ML estimates for known or invented materials (not first-principles results)

| crystal | space group | theory | result |
|---|---|---|---|
| Si37C35 | P3m1 | ML-DFT (r2SCAN) | shear modulus μ 195 GPa |
| CaMg₂N₂(0001)/NbFeSb(110) heterostructure | - | ML-r2SCAN+rVV10 with HSE06 band edges | VBO (CaMg₂N₂ − NbFeSb) -0.85 eV |